Machine-learning estimates, not calculations

We ran ML-estimated r2SCAN+rVV10 on hexagonal Nb2AlC(0001) on top of cubic Laves phase LuIr2(111) and found that its work of separation is 5.91 J/m².
We ran ML-estimated r2SCAN+rVV10 on α-V3S(110) on top of bct In(101) and found that its work of separation is 1.89 J/m².
When cubic PdCu3(100) on top of trigonal Ge2Sb2Te5(0001) is calculated with ML-estimated r2SCAN+rVV10 (remark: this method failed a lab check: work of separation), the work of separation is 1.33 J/m².
When tetragonal HfH2(112) on top of hexagonal K3P(0001) is calculated with ML-estimated r2SCAN+rVV10 (remark: this method failed a lab check: work of separation), the work of separation is 0.99 J/m².
We ran ML-estimated r2SCAN+rVV10 on cubic ScPd3(111) on top of cubic Mg2Sn(111) (remark: this method failed a lab check: work of separation) and found that its work of separation is 1.95 J/m².
We ran ML-estimated r2SCAN+rVV10 on orthorhombic V2B3(111) on top of L12 PaIr3(100) and found that its work of separation is 4.31 J/m².
We ran ML-estimated r2SCAN+rVV10 on cubic HfN(100) on top of PbFCl-type LaSF(001) (remark: this method failed a lab check: work of separation) and found that its work of separation is 1.14 J/m².
We ran ML-estimated r2SCAN+rVV10 on F-43m GaP(111)A on C2221 Y3TaO7(110) and found that its work of separation is 1.51 J/m².
We ran ML-estimated r2SCAN+rVV10 on hexagonal Ti3Se4(11-20) on top of hexagonal ZrB2(11-20) and found that its work of separation is 1.43 J/m².
When monoclinic NbAs2(001) on top of trigonal Er2O2Se(0001) is calculated with ML-estimated r2SCAN+rVV10 (remark: this method failed a lab check: work of separation), the work of separation is 1.7 J/m².
When I4/mcm Hf2Ge(211) on Fm-3m Ni(110) is calculated with ML-estimated r2SCAN+rVV10, the work of separation is 3.84 J/m².
When 3C-Ag(110) on top of cubic perovskite KMgH3(110) is calculated with ML-estimated r2SCAN+rVV10 (remark: this method failed a lab check: work of separation), the work of separation is 1.05 J/m².
We ran ML-estimated r2SCAN+rVV10 on orthorhombic CoGe2(110) on top of hexagonal Ba4Ta2O9(10-10) (remark: this method failed a lab check: work of separation) and found that its work of separation is 0.9 J/m².
When R3m GeTe(11-20) on Pca21 ZrO2(110) is calculated with ML-estimated r2SCAN+rVV10, the work of separation is 0.79 J/m².
When cubic Cu3Au(100) on top of rhombohedral Sb2TeSe2(0001) is calculated with ML-estimated r2SCAN+rVV10 (remark: this method failed a lab check: work of separation), the work of separation is 1.15 J/m².
We ran ML-estimated r2SCAN+rVV10 on P-3m1 CaI2(0001) on P-62m SrP(10-10) and found that its work of separation is 0.29 J/m².
We ran ML-estimated r2SCAN+rVV10 on cubic YPd3(110) on top of tetragonal SnO2(100) (remark: this method failed a lab check: work of separation) and found that its work of separation is 2.45 J/m².
We ran ML-estimated r2SCAN+rVV10 on I4/mmm NbGa3(101) on I41/amd TaBO4(110) (remark: this method failed a lab check: work of separation) and found that its work of separation is 1.35 J/m².
We ran ML-estimated r2SCAN+rVV10 on B2 ThTe(111) on top of fluorite-type PtIn2(111) and found that its work of separation is 2.19 J/m².
When Im-3m Ta(111) on P4/mmm MnPt(110) is calculated with ML-estimated r2SCAN+rVV10, the work of separation is 4.22 J/m².
When W5Si3-type V5Si3(100) on top of pyrite-type PdSb2(100) is calculated with ML-estimated r2SCAN+rVV10, the work of separation is 3.02 J/m².
We ran ML-estimated r2SCAN+rVV10 on Pm-3n Cr3Si(100) on P63/mmc Zn(0001) and found that its work of separation is 2.92 J/m².
We ran ML-estimated r2SCAN+rVV10 on tetragonal Ta4N5(100) on top of A15 W(111) and found that its work of separation is 4.7 J/m².
We ran ML-estimated r2SCAN+rVV10 on orthorhombic PtGe(001) on top of rhombohedral CuRhO2(11-20) (remark: this method failed a lab check: work of separation) and found that its work of separation is 2.17 J/m².